Surrogate-model predictions for real and hypothetical materials (not first-principles results):

## Al<sub>8</sub>AsCo<sub>7</sub>LaTi<sub>7</sub> (Fm-3m)
ML-r²SCAN results
DOS(E<sub>F</sub>): 0.514 per eV per atom

## sodium vanadium fluoride (NaV<sub>2</sub>F<sub>9</sub>) (R-3)
ML-r2SCAN+U results
energy difference from the first conduction band to the next with the same spin: 0.01 eV

## Ca5Pt6Ge6 (Im-3m)
ML-r²SCAN results
α<sub>s</sub> (opaque sample): 51.4 %

## AuMnSi<sub>2</sub>Zr<sub>2</sub> (Pnma)
ML-r²SCAN results
atomic volume: 16.7 Å^3/atom

## Nd<sub>2</sub>SSe<sub>2</sub> (Cmcm)
ML-r²SCAN results
highest LO phonon frequency at Γ: 309 cm^-1

## CsNi<sub>4</sub>Au<sub>3</sub> intermetallic (P4/mmm)
ML-r2SCAN+rVV10 results
cohesive energy E<sub>c</sub>: 3.81 eV per atom

## SrMn2O4 (P21/m)
ML-r2SCAN+U shifted to the HSE06 gap results
linear absorption coefficient (direct transitions, 589 nm): 0.0 per μm

## NbFe14Al (P4/mmm)
ML-r²SCAN results
ε<sub>2</sub> at 0.75 eV excluding the intraband (Drude) term: 60

## CuLaSeTe (P222<sub>1</sub>)
ML-DD-r2SCANH with spin-orbit coupling results
minimum direct energy gap less the fundamental gap with the dielectric-dependent hybrid DD-r²SCANH: 0.006 eV

## bismuth chromium gallium oxide (Bi<sub>3</sub>Cr<sub>2</sub>Ga<sub>3</sub>O<sub>12</sub>) (Ia-3d)
ML-r2SCAN+U results
estimated ∂E<sub>g</sub>/∂(ln V): -0.56 eV

## zinc zirconium sulfide (Zn<sub>3</sub>ZrS<sub>5</sub>) (P6<sub>3</sub>/mmc)
ML-r2SCAN+rVV10 results
minimum plasma frequency: 0.80 eV

## orthorhombic Ba<sub>5</sub>Sb<sub>4</sub> (001)/cubic C (110), lattice match 2
ML-r2SCAN+rVV10 with HSE06 band edges results
conduction band offset ΔE<sub>c</sub> (positive if lower in C): -3.15 eV